YbLiGeS4 (space group P2_1, #4) / ML-r2SCAN / isochoric specific heat at 298 K: 0.412 J/(g K)